ML estimates for possibly hypothetical materials (not simulated directly)

crystal & symmetry & functional & result \\
\hline
AgHg$_2$AlTe$_4$ & No. 121 & ML-r2SCAN and r2SCAN+rVV10 & optical dielectric constant 10.5 \\
P$_4$N$_4$Br$_8$ & No. 9 & ML-HSE & optical dielectric constant 3.22 \\
GeNbWO$_5$N & No. 9 & ML-r²SCAN & ion-clamped dielectric constant (r²SCAN) 7.04 \\
BaCdAlF$_7$ & No. 123 & ML-HSE & optical dielectric constant 2.23 \\
Sr$_3$V$_4$(PO$_4$)$_6$ & No. 2 & ML-r2SCAN+U and HSE06 & optical dielectric constant 3.06 \\
TaNbGa$_2$O$_8$ & No. 35 & ML-r²SCAN & optical dielectric constant 4.95 \\
Sm$_3$Si$_2$O$_7$Cl$_3$ & No. 4 & ML-HSE & optical dielectric constant 3.32 \\
zinc indate (ZnIn$_2$O$_4$) & No. 91 & ML-HSE & optical dielectric constant 3.98 \\
scandium chromite (ScCrO$_3$) & No. 148 & ML-r²SCAN & optical dielectric constant 5.11 \\
TlPbZrTaO$_6$ & No. 31 & ML-HSE & optical dielectric constant 5.45 \\
Ca$_5$Zn$_6$Fe$_2$F$_{26}$ & No. 51 & ML-r2SCAN+U and HSE06 & optical dielectric constant 2.19 \\
KPSeS & No. 13 & ML-r²SCAN & ion-clamped dielectric constant (r²SCAN) 4.56 \\
In$_2$GaAlO$_6$ & No. 14 & ML-HSE & optical dielectric constant 4.01 \\
LuScAl$_2$O$_6$ & No. 31 & ML-r²SCAN & optical dielectric constant 4.00 \\
Mg$_2$(BO$_3$)(OH) & No. 4 & ML-HSE & optical dielectric constant 2.26 \\
BaSrZnSe$_3$ & No. 62 & ML-r²SCAN & ion-clamped dielectric constant (r²SCAN) 5.43 \\